# Predictions of a model fitted to DFT for possibly hypothetical materials (not first-principles results)

Q: What does ML-DFT-r2SCAN give for BaCa2(GeO3)2F2 in Cmcm, orthorhombic?
A: The hole mass (along c) is 4.4 m_e.

Q: What does ML-r2SCAN+rVV10 give for MgYSe2F in P4/mmm?
A: The hole mass (along c) is 2.60 m_e.

Q: What does ML-r2SCAN+U give for MgAl3(TeO4)6 in R3?
A: The hole mass (along c) is 9.0 m_e.

Q: What does ML-DFT-r2SCAN give for Na3Y3ZrSeS7 in R-3m, rhombohedral?
A: The hole mass (along c) is 5.3 m_e.

Task: estimate the ML-r2SCAN+rVV10 result for La3BiS6 in Cmc21, orthorhombic.
Answer: hole mass (along c) 1.38 m_e

Q: What does ML-DFT-r2SCAN give for Mg3MoN4 in Pmn21?
A: The hole mass (along c) is 2.29 m_e.

Task: estimate the ML-DFT-r2SCAN result for RbAcF4 in P4/mmm, tetragonal.
Answer: hole mass (along c) 7.6 m_e

Task: estimate the ML-DFT-r2SCAN result for Ag7TaO6 in R3.
Answer: hole mass (along c) 4.2 m_e